Rough figures, taken from calculations and perturbed at random

When the Sn_C-H_i complex in cubic diamond (C) is calculated with approximate HSE06, the binding energy for all-neutral constituents is 0.24 eV.

When the 1NN complex of the N_O substitutional defect with the Ga-on-Al substitution in α-Al2O3 is calculated with approximate HSE06, the charge-neutral pair binding energy is 0.47 eV.

When a chlorine-on-carbon substitution adjacent to a vanadium-on-silicon substitution in 4H-SiC in P6$_3$mc, No. 186 is calculated with approximate HSE, the binding energy of the complex ((Cl$_\text{C}$-vanadium$_\text{Si}$)$^{•}$ from Cl$_\text{C}^{••}$ + vanadium$_\text{Si}$′, energy released on pairing) is 2.2 eV.

When a complex of Si substituting for Al and Mg on the Al sublattice at nearest-neighbour separation in 2H-AlN is calculated with approximate HSE06, the binding energy of the pair in charge state 0 is 1.1 eV.

We ran approximate HSE06 on Sn on Ga's site next to Sn on Ga's site in β-Ga2O3 and found that its binding energy (positive if they attract) (between neutral defects) is -0.62 eV.

We ran approximate HSE06 on a nearest-neighbor pair of N on the O site and Al substituting for Zr in Hf0.5Zr0.5O2 in hafnia's polar orthorhombic form, with Hf and Zr in alternate (001) planes and found that its defect-pair binding energy for Al_Zr(-1) + N_O(-1) → Al_Zr–N_O(-2) is 0.14 eV.

When the Cl_O-Sr_Zr pair in monoclinic ZrO2 is calculated with approximate HSE06 (remark: the host may rearrange around Cl_O(+3); the host may rearrange around Sr_Zr(0)), the binding energy (positive if they attract) (Cl_O(+3) + Sr_Zr(0) + h⁺ → Cl_O–Sr_Zr(+4)) is 1.29 eV.

We ran approximate HSE06 on W on Hf's site next to interstitial O in monoclinic HfO2 in P21/c (remark: the host may rearrange around W_Hf–O_i(-4); some electrons of W_Hf(-3) may be the host's own) and found that its binding energy evaluated at the conduction band's bottom is -0.78 eV.

We ran approximate HSE06 on the N_O-V_O complex in α-quartz SiO2 in P3221 and found that its binding energy of the complex formed via N_O(-1) + v_O(0) → N_O–v_O(-1) is -0.17 eV.

When the C_N-O_N pair in wurtzite GaN is calculated with approximate HSE06, the energy gain upon C_N(0) + O_N(+1) → C_N–O_N(+1) is 0.1 eV.

We ran approximate HSE06 on Al on Ge's site next to N on O's site in quartz-type GeO2 and found that its pair binding energy (Al_Ge(0) + N_O(+1) → Al_Ge–N_O(+1)) is 2.17 eV.

We ran approximate HSE06 on substitutional Li on the Zn sublattice paired with Sn replacing an In atom in crystalline InGaZnO4, with Ga and Zn ordered in rows and found that its binding energy in the neutral charge state is 2.62 eV.

When the nearest-neighbour pair of substitutional C on the Si site and As at a site normally held by Si in diamond cubic Si is calculated with approximate HSE06, the charge-conserving binding energy for As_Si(+1) + C_Si(0) + e⁻ → As_Si–C_Si(0) is -0.17 eV.

We ran approximate HSE06 on a nearest-neighbor pair of a gallium atom occupying an arsenic site and substitutional arsenic on the gallium sublattice in zinc-blende GaAs in F-43m and found that its charge-neutral pair binding energy is 2.74 eV.